A fitted model's guesses for known or invented materials (not calculations)

We ran ML-r2SCAN on tetragonal Al12Pb in I4/mmm and found that its intraband plasma frequency is 8.32 eV. When orthorhombic Sr7GaCuNi7 in Pmm2 is calculated with ML-r2SCAN, the intraband plasma frequency is 2.57 eV. When rhombohedral Sc4Pd3Si in R-3m is calculated with ML-r2SCAN, the intraband plasma frequency is 4.25 eV. We ran ML-r2SCAN on Rh15WFe4 in P4/mmm and found that its intraband plasma frequency is 4.04 eV. We ran ML-r2SCAN, from the Fermi surface on Sr2LaSc4Si2Rh11 in Cm and found that its mean plasma frequency is 2.94 eV. When orthorhombic Zr14Sc4Sn15Se11 in Cmcm is calculated with ML-r2SCAN, from the Fermi surface, the mean plasma frequency is 2.56 eV. We ran ML-r2SCAN on AgHf5 in P-62m and found that its intraband plasma frequency is 3.07 eV. We ran ML-r2SCAN on cubic MnCoPtSn in F-43m and found that its intraband plasma frequency is 5.87 eV. When NiPt2Se6 in C2/m is calculated with ML-r2SCAN+rVV10, the intraband plasma frequency is 1.56 eV. We ran ML-r2SCAN on tetragonal RhPt4Cu3 in I4/mmm and found that its intraband plasma frequency is 4.46 eV. When monoclinic Ag2ZnFeO4 in P2/m is calculated with ML-r2SCAN+U, the intraband plasma frequency is 1.58 eV. When tetragonal Ba4La6Zn11Au5 in P4mm is calculated with ML-r2SCAN, the intraband plasma frequency is 2.69 eV. We ran ML-r2SCAN, from the Fermi surface on hexagonal molybdenum phosphide in P-6m2 and found that its mean plasma frequency is 5.57 eV. We ran ML-r2SCAN on orthorhombic Sr12GeSbAs2P2 in Amm2 and found that its intraband plasma frequency is 1.07 eV. We ran ML-r2SCAN on CrPd5Pt7 in Fm-3m and found that its intraband plasma frequency is 5.03 eV. When orthorhombic La3Ti3Sb2N3 in Imma is calculated with ML-r2SCAN, the intraband plasma frequency is 1.98 eV. When tetragonal BPt6Ag in P4/mmm is calculated with ML-r2SCAN, the intraband plasma frequency is 5.48 eV. When HfGa2Sn3Pd14 in I4/mmm is calculated with ML-r2SCAN, the intraband plasma frequency is 3.41 eV. We ran ML-r2SCAN+rVV10 on monoclinic NiPdNbTe3 in P21/m and found that its intraband plasma frequency is 2.09 eV. We ran ML-r2SCAN on Er2LuSb6 in P4mm and found that its intraband plasma frequency is 4.75 eV. When tetragonal CaLa3Zn2Cu5Pd5 in P4/mmm is calculated with ML-r2SCAN, the intraband plasma frequency is 4.02 eV. We ran ML-r2SCAN on monoclinic Ca4RuGa in C2/c and found that its intraband plasma frequency is 2.37 eV. When Ca2Ni4Sb3P in P-4m2 is calculated with ML-r2SCAN, the intraband plasma frequency is 3.97 eV. When orthorhombic Sc2AuZn in Pmmn is calculated with ML-r2SCAN, the intraband plasma frequency is 3.63 eV.